{"compound": "tetragonal Na6S8TaV", "space_group": "P-4m2, No. 115", "method": "ML-r²SCAN+rVV10", "effective mass of holes in the a–b plane [m₀]": 2.30}
{"compound": "tetragonal KMgS4Sb", "space_group": "I4/mcm, No. 140", "method": "ML-r²SCAN+rVV10", "effective mass of holes in the a–b plane [m₀]": 2.16}
{"compound": "tetragonal FrPb", "space_group": "I41/acd, No. 142", "method": "ML-DFT-r2SCAN", "effective mass of holes in the a–b plane [m₀]": 0.53}
{"compound": "RbCsBe2Sb2", "space_group": "P-3m1", "method": "ML-r²SCAN+rVV10", "effective mass of holes in the a–b plane [m₀]": 0.304}
{"compound": "tetragonal Gd2O6Se", "space_group": "I41/acd, No. 142", "method": "ML-DFT-r2SCAN", "effective mass of holes in the a–b plane [m₀]": 2.12}
{"compound": "tetragonal CaF6Nb", "space_group": "I4/mmm, No. 139", "method": "ML-r²SCAN+U", "effective mass of holes in the a–b plane [m₀]": 13.3}
{"compound": "trigonal Cl6KMgMo", "space_group": "P-31c, No. 163", "method": "ML-r²SCAN+U+rVV10", "effective mass of holes in the a–b plane [m₀]": 8.3}
{"compound": "hexagonal Cs6MgS4", "space_group": "P63mc, No. 186", "method": "ML-r²SCAN+rVV10", "effective mass of holes in the a–b plane [m₀]": 4.7}
{"compound": "trigonal C2Na2O6Zn", "space_group": "P321, No. 150", "method": "ML-DFT-r2SCAN", "effective mass of holes in the a–b plane [m₀]": 3.8}
{"compound": "rhombohedral AuO2Sr", "space_group": "R-3m, No. 166", "method": "ML-DFT-r2SCAN", "effective mass of holes in the a–b plane [m₀]": 2.28}
{"compound": "tetragonal Br4Cs2I2Ru", "space_group": "I4/mmm, No. 139", "method": "ML-r²SCAN+rVV10", "effective mass of holes in the a–b plane [m₀]": 1.96}
{"compound": "rhombohedral F6MgTi", "space_group": "R-3, No. 148", "method": "ML-r²SCAN+U", "effective mass of holes in the a–b plane [m₀]": 9.3}
{"compound": "trigonal K2Mo4O16TlY", "space_group": "P-3m1, No. 164", "method": "ML-DFT-r2SCAN", "effective mass of holes in the a–b plane [m₀]": 7.1}
{"compound": "tetragonal CoCrO4P", "space_group": "P4122, No. 91", "method": "ML-r²SCAN+U", "effective mass of holes in the a–b plane [m₀]": 8.7}
{"compound": "rhombohedral Co2MgMn2O6", "space_group": "R-3, No. 148", "method": "ML-r²SCAN+U", "effective mass of holes in the a–b plane [m₀]": 3.2}
{"compound": "tetragonal AlCrFeO6", "space_group": "P42nm, No. 102", "method": "ML-r²SCAN+U", "effective mass of holes in the a–b plane [m₀]": 1.58}
{"compound": "rhombohedral As6O24SrTi4", "space_group": "R-3, No. 148", "method": "ML-DFT-r2SCAN", "effective mass of holes in the a–b plane [m₀]": 22.7}
{"compound": "tetragonal F5LiTl2", "space_group": "I4mm, No. 107", "method": "ML-r²SCAN+rVV10", "effective mass of holes in the a–b plane [m₀]": 2.27}
{"compound": "tetragonal AlO6Sr2W", "space_group": "I4/mmm, No. 139", "method": "ML-r²SCAN+U", "effective mass of holes in the a–b plane [m₀]": 3.04}
{"compound": "tetragonal AsHSr2", "space_group": "P4/nmm, No. 129", "method": "ML-r²SCAN+rVV10", "effective mass of holes in the a–b plane [m₀]": 0.90}
{"compound": "BiSbO3", "space_group": "P-31c", "method": "ML-r²SCAN+rVV10", "effective mass of holes in the a–b plane [m₀]": 1.60}
{"compound": "rhombohedral O3PRb3Se", "space_group": "R3c, No. 161", "method": "ML-r²SCAN+rVV10", "effective mass of holes in the a–b plane [m₀]": 22.0}
{"compound": "KPb", "space_group": "I41/acd", "method": "ML-DFT-r2SCAN", "effective mass of holes in the a–b plane [m₀]": 0.41}
{"compound": "tetragonal Cu2O4Si", "space_group": "I41/amd, No. 141", "method": "ML-DFT-r2SCAN", "effective mass of holes in the a–b plane [m₀]": 4.5}